Estimates, from a fitted model

For each compound: ML-estimated c-axis lattice constant [Å]; ML-estimated melting point [K]; ML-estimated average atomic volume [Å^3]
CaCu2I9 (P6/mmm) 10.25 580 38.9
rhombohedral F6MgMn (R-3, no. 148) 14.90 1000 11.96
rhombohedral Sm2Fe13.92Co3Os0.08 (R-3m, no. 166) 12.76 1500 13.71
tetragonal Mo0.22O2V0.78 (P4_2/mnm, no. 136) 4.625 1800 10.19
hexagonal Ho0.85Nd0.15 (P6_3/mmc, no. 194) 9.98 1500 31.3
YbY3FeS7 (P63) 6.97 1700 21.2
hexagonal MgAlGe0.05B3.95 (P6/mmm, no. 191) 5.21 1900 9.07
tetragonal Ce4S3Si2Te7 (I4_1/amd, no. 141) 9.34 1500 29.1